Formula & Symmetry & Theory & Remark & Result \\
\hline
orthorhombic Al$_2$GaMnSc$_3$Ge$_2$ & Amm2 & ML-DFT-r2SCAN & - & solar absorptance α$_s$ (opaque) 47.8 % \\
tetragonal NaNb$_2$O$_3$ & P$\bar{4}$m2 & ML-DFT-r2SCAN & - & Pugh's ratio B/G 1.76 \\
tetragonal CdCsP & P4/nmm & ML-r²SCAN+rVV10 and r²SCAN & - & wavenumber of the most intense infrared band 176 cm⁻¹ \\
Cd(0001) deposited on Mg$_2$SiO$_4$(100) & - & ML-r²SCAN+rVV10 & this method failed a lab check & W$_{adh}$ (upper limit 2 × metal surface energy) 0.66 J m-2 \\